Approximate values from a learned model for possibly hypothetical materials (not calculations):

According to ML-r2SCAN+rVV10 with HSE06 band edges, F-43m CdSe(110) on F-43m NbRuSb(100) has a ΔEv (film relative to the substrate) of -0.98 eV.
At the ML-r2SCAN level, ScMn6Si2Ge (I4mm) shows a ħω_p of 1.96 eV.
At the ML-r2SCAN level, triclinic InBeBTe₄ (P-1) shows an ion-clamped dielectric constant (r²SCAN) of 8.7.
At the ML-r2SCAN level, monoclinic TaTi₂GaO₈ (P2/c) shows a mean κ_lat at room temperature with no phonon–isotope scattering (r2SCAN phonon BTE) of 5.1 W/(m·K).